monoclinic RhFe4Ga intermetallic [C2/m] by ML-r2SCAN => spin polarization ratio at the Fermi level -38 %